This document contains no calculations or measurements, only machine-learned estimates of what each named method would give. Some random noise has been added.

The ML-estimated r2SCAN result for the relaxed work of separation (impurity left on the energetically preferred surface) of the Cr(110)/MnP-structured NiGe(210) junction incorporating 8.0 atoms of H per square nanometre (remark: not checked against measurements) is 2.34 J/m2.
According to ML-estimated HSE06, the association energy (energy cost of separating the pair) for neutral defects for Fe on Cd's site next to H on Te's site in zinc-blende CdTe (F-43m) equals 1.0 eV.
If ML-estimated HSE06 is used for an In–Ni defect pair (InC–NiC) in cubic diamond (C), the resulting binding energy (positive if they attract) (between neutral defects) is 2.47 eV.
ML-estimated r2SCAN predicts the interfacial segregation energy (energy at the preferred interface site, taking the semiconductor interior as zero) for one Cu atom in an interstitial position at an interface site in the NiSi2 (fluorite type)/Ge(110) stack (remark: an idealized interface) to be -1.1 eV.
With ML-estimated r2SCAN, the dopant segregation energy (positive if the dopant prefers the semiconductor interior to every interface site) for one Pd atom in an interstitial position at the plane of contact between PdCoO2 and Si(111) (remark: an idealized interface) is -1.2 eV.
For Si on O's site next to Zn on Al's site in rhombohedral LaAlO3 (R-3c), we find the ML-estimated HSE06 E_b for neutral pair from neutral constituents (positive means attraction) to be 2.0 eV.
The predicted Eb for neutral pair from neutral constituents (> 0 is attractive) for the fluorine–selenium complex (F_Ge–Se_Ge) in zincblende Si0.5Ge0.5 (modeled as an ordered alloy), using ML-estimated HSE06, is 2.0 eV.
Going by ML-estimated r2SCAN+rVV10, the separation energy per unit area (after relaxation, impurity kept on the side that minimizes the energy) for the Pd(001)/delafossite-structured PtCoO2(01-12) interface after the addition of 11.6 atoms of Mg per square nanometre (remark: this method has passed no lab check, and failed one on pairs that react) should be 3.1 J/m2.
For a vacancy–magnesium defect pair (V_O–Mg_Be) in wurtzite beryllia (No. 186), ML-estimated HSE06 gives the pairing energy (neutral defects, energy cost of separating the pair) as 0.28 eV.
In the ML-estimated r2SCAN description of Pt(111) bonded to rock salt-structured VN(001) with 4.3 atoms of N per square nanometre in between (remark: not checked against measurements), the relaxed separation work (lower of the values for leaving the impurity on the film or on the substrate) is 1.3 J/m2.
Q: What is the ML-estimated HSE06 binding energy (neutral pair from neutral constituents, positive if bound) for substitutional Mn on the Si site next to a Fe interstitial in 4H-silicon carbide? A: 3.6 eV.
The entry for the Sb_Ti–H_O pair in anatase TiO2 records the ML-estimated HSE06 binding energy for neutral defects (energy released on pairing) as about 1.8 eV.
Based on ML-estimated HSE06, the complex binding energy (positive if bound) for neutral defects for a Be_Hf-C_O pair in zircon-type hafnium silicate is estimated at 3.47 eV.
The ML-estimated r2SCAN+rVV10 work of separation (relaxed, with the impurity staying on whichever surface gives the lower energy) for Sb(0001) deposited over B at an areal density of 6.8 nm^-2 on ζ-Fe2N-structured W2C(111) (remark: this method has passed no lab check, and failed one on pairs that react) is about 0.76 J/m2.
The binding energy (positive if they attract) (between neutral defects) obtained with ML-estimated HSE06 for a N–Na defect pair (Nᵢ–Naᵢ) in rock-salt MgO is 5.8 eV.
For reference, the ML-estimated r2SCAN relaxed work of separation (impurity left on the energetically preferred surface) for Ta(110)/ZrO2(001) (tetragonal zirconia type) with 3.9 atoms/nm² of Cl between film and substrate (remark: not checked against measurements) is 0.4 J/m2.
